ML-r2SCAN with HSE06 band edges predicts that H-terminated diamond(001) covered by VRh (remark: this method failed a lab check) has an electron Schottky barrier of 4.5 eV.